Calculated results with some random noise added

Formula; Symmetry; System; Method; Remark; Result
InGaZnO4; P2/m; Zn on the Ga sublattice immediately neighbouring the N-on-O substitution, an ordered alloy; approximate HSE06; "the host may rearrange around N_O–Zn_Ga(+2); the host may rearrange around N_O(+3); N_O(+3) may not be converged"; binding energy (positive if they attract) (N_O(+3) + Zn_Ga(-1) → N_O–Zn_Ga(+2)) 1.74 eV
bixbyite In2O3; Ia-3; N_O-V_O pair; approximate HSE06; the host may rearrange around N_O–v_O(+4); transition level above valence band (+4/+1) 0.67 eV
bulk 2H-MoS2; -; F on S's site next to Ti on Mo's site; approximate HSE06; -; complex binding energy with E_F at the valence band's top 0.98 eV
bixbyite Y2O3; -; Zr_Y substitution beside Si replacing an Y atom; approximate HSE06; -; binding energy (positive if they attract) (Si_Y(+2) + Zr_Y(+1) → Si_Y–Zr_Y(+3)) -0.02 eV
β-Ga2O3; -; Fe on Ga's site next to S on O's site; approximate HSE06; "Fe_Ga–S_O(+5) may not be converged; Fe_Ga–S_O(+4) may not be converged; the host may rearrange around Fe_Ga–S_O(+5)"; thermodynamic +5/+4 level above the valence band 0.76 eV
2H-WSe2; P63/mmc; interstitial H with substitutional Re on the W site as its nearest neighbour; approximate HSE06; -; thermodynamic +2/+1 level above the valence band 0.58 eV
anatase TiO2; -; Y_Ti substitution next to a vacant O site; approximate HSE06; Y_Ti–v_O(+1) is lower with its parts further apart; +2/+1 thermodynamic level (from VBM) 0.74 eV
α-quartz SiO2; -; F interstitial in the -1 charge state; approximate r2SCAN; -; hopping barrier for long-range diffusion (along [0 0 1]) 0.54 eV
litharge-type SnO; -; potassium substituting for tin next to an extra, interstitial hydrogen atom; approximate HSE06; -; binding energy with the Fermi level at the valence band's top 0.51 eV
BN; F-43m; diffusing Cu interstitials with charge +1, zinc-blende; approximate r2SCAN; -; diffusion barrier (in all three dimensions) 0.26 eV
3C-SiC; -; V_C defect adjacent to one O atom in place of a host C atom; approximate HSE06; -; location of ε(+2/+1) above the valence band edge 1.17 eV
zinc-blende SiGe; -; substitutional P on the Si site next to the Sb-on-Si substitution, an ordered alloy; approximate HSE06; P_Si(+1) can rearrange into a lower defect; binding energy (Fermi level at the valence band's top) 0.07 eV
monoclinic ZrO2; P21/c; Ge_Zr substitution paired with Ta in place of one Zr atom; approximate HSE06; some electrons of Ge_Zr–Ta_Zr(-2) may be the host's own; depth of the -1/-2 level below the CBM 0.27 eV
wurtzite ZnO; -; V_Zn vacancy next to interstitial H; approximate HSE06; -; E(+1/0) − E_VBM 0.33 eV
HfSiO4; I41/amd; first-neighbour pair formed by a single B atom replacing Si and a single Si atom replacing Hf; approximate HSE06; -; charge-conserving binding energy for B_Si(-1) + Si_Hf(0) → B_Si–Si_Hf(-1) 1.14 eV
ZnSe; F-43m; diffusing Zr interstitials with charge +1, zinc-blende, unpaired electrons: 3; approximate HSE06; "The search reached its limit of time before it had tried every likely hop, so a lower path is likelier than usual; If the spin changes on the way, to 1 unpaired electrons, the barrier in r2SCAN could be as low as 0.78 eV"; migration barrier (in all three dimensions) 1.76 eV